Predictions of a model fitted to DFT

## TiS2/ML SnSe
ML-r2SCAN+rVV10 with HSE06 band edges results
remark: this method failed a lab check
electron barrier: 1.6 eV

## Cs8Ga11I (R-3c)
ML-r²SCAN results
bulk modulus: 14 GPa

## P2SiSr (I-42d)
ML-r²SCAN results
electronic permittivity by r2SCAN: 8

## amorphous As95Sr5 oxide
ML-r²SCAN results
remark: a learned potential made the glass
formation energy: -1.8 eV/atom